Values estimated by a neural network for possibly hypothetical materials:

VFeNiO5 [C2/c] was studied in ML-r2SCAN+U, where its E_f equals -1.83 eV atom⁻¹.